# ML estimates

ML-DFT-r2SCAN run on KBaP3O6N3H3 (C2/m, no. 12) finished: estimated E_gap = 5.80 eV
ML-r2SCAN+U run on Sn2CoB6O12 (R-3) (remark: without LO-TO splitting) finished: top zone-centre optical mode = 1532 cm^-1
ML-DFT-HSE06 run on AgVO3 (silver metavanadate) (Cm, no. 8), Ni_V (remark: further charges may be stable) finished: (+/0) level relative to the valence band maximum = 0.34 eV
an ML model of a dielectric-dependent hybrid + SOC run on SrHfO3/CaSnO3 interface, pseudomorphic on NaTaO3(001) (remark: this method failed a lab check) finished: valence-band offset (SrHfO3 minus CaSnO3) = 0.42 eV